All values below are estimates from a machine-learned model of what the named method would give, not calculations or measurements. Some random noise has been added.

The value we adopt for the surrogate HSE06 pairing energy (isolated neutral defects minus neutral pair, positive if bound) of H at an interstitial site in the first coordination shell of a single Te atom replacing Si in Si is about 0.7 eV.
Density functional theory with surrogate HSE06 puts the defect binding energy (pair and separate parts all uncharged, positive means bound) for the nearest-neighbour configuration of the As_In substitutional defect and the Hf interstitial in InP (F-43m) at about 1.06 eV.
We consider an interface holding F impurities at 8.9e14 cm⁻² between Ir(111) and HfO2(101) (tetragonal zirconia structure) (remark: not checked against measurements), for which the surrogate r2SCAN separation energy per unit area (after relaxation, impurity kept on the side that minimizes the energy) is about 1.5 J/m².
Method: surrogate HSE06; property: defect-defect binding energy; structure: a single Mn atom replacing Ge directly beside a single Sc interstitial in rutile GeO2 (remark: all defects neutral); value: 3.6 eV.
Within surrogate r2SCAN, the segregation energy (dopant energy at the best interface site minus that inside the semiconductor) for In substituting for Si at the boundary between Si(001) and a film of amorphous Si0.7Ge0.3O2 (remark: an idealized interface; a learned potential made the glass) comes to -1.1 eV.
Turning to the 1NN complex of Nb on a host lattice site with Pt at a site normally held by Si in Si, the surrogate HSE06 binding energy (energy released when two neutral defects form a neutral pair) amounts to 1.89 eV.
We consider Mo at a site normally held by Al as a nearest neighbour of one Au atom in an interstitial position in AlAs (F-43m), for which the surrogate HSE06 binding energy (cost of moving the two defects far apart, all species neutral) is 1.01 eV.
As for the Sn(100)/scheelite-type HfGeO4(001) boundary decorated with O at a dose of 1.3e15 cm^-2 (remark: this method failed a lab check: a work of adhesion's change between two substrates), the separation energy per unit area (after relaxation, impurity kept on the side that minimizes the energy) with surrogate r2SCAN+rVV10 comes out at 1.0 J/m2.
For an interface between La5Si3 and Si(001) containing an interstitial Hf atom (remark: an idealized interface), we find the surrogate r2SCAN dopant segregation energy (best interface site relative to the semiconductor interior, negative if the interface is preferred) to be -1.8 eV.
Density functional theory with surrogate r2SCAN puts the relaxed work of separation (cost per unit area of detaching the film, with the impurity on the more favourable face) for Ag(001) in contact with rock salt-type HfC(001) across an interface containing an amount of S equivalent to 1.15 ML (remark: not checked against measurements) at 0.72 J/m2.
Question: For the P-on-Te substitution and an interstitial vanadium atom on neighbouring sites in CdTe (F-43m), what is the association energy (energy released on pairing, with all species neutral) in surrogate HSE06? Answer: 1.94 eV.
